Machine-learning estimates, not calculations

{"compound": "4H-SiC", "system": "-3 state of N in interstitial configuration", "method": "surrogate HSE06", "long-range migration barrier [eV]": 2.64}
{"compound": "HfO2", "space_group": "Pca21", "system": "diffusing Co interstitials in the +2 charge state, polar orthorhombic", "method": "estimated r2SCAN", "migration barrier [eV]": 2.82}